Machine-learning estimates, not calculations

Q: What does ML-r²SCAN+rVV10 give for fcc Rh(111) deposited on cubic SrHg(111)?
A: The work of separation is 2.56 J/m².

Q: What does ML-r²SCAN+rVV10 give for the rhombohedral RbLaS2(10-14)/chalcopyrite-type ZnSnSb2(110) interface?
A: The work of separation is 0.46 J/m².

Q: What does ML-r²SCAN+rVV10 give for cubic RbI(100) deposited on cubic LaAlO$_{3}$(110)?
A: The work of separation is 0.33 J/m².

Task: estimate the ML-r²SCAN+rVV10 result for tetragonal CuAl$_{2}$(110) deposited on L-Mg$_{2}$NF(100) (remark: this method failed a lab check: work of separation).
Answer: work of separation 1.31 J/m²

Task: estimate the ML-r²SCAN+rVV10 result for tetragonal TiAl(101) deposited on tetragonal TiSb$_{2}$(101).
Answer: work of separation 2.31 J/m²

Task: estimate the ML-r²SCAN+rVV10 result for NaCl-type ThGe(100) deposited on cubic CuI(100) (remark: this method failed a lab check: work of separation).
Answer: work of separation 1.07 J/m²

Task: estimate the ML-r²SCAN+rVV10 result for hexagonal Cr$_{2}$AlC(0001) deposited on perovskite CaSnO$_{3}$(100) (remark: this method failed a lab check: work of separation).
Answer: work of separation 3.15 J/m²

Q: What does ML-r²SCAN+rVV10 give for zircon-type GdVO$_{4}$(110) deposited on monoclinic Bi$_{2}$O$_{3}$(010)?
A: The work of separation is 0.63 J/m².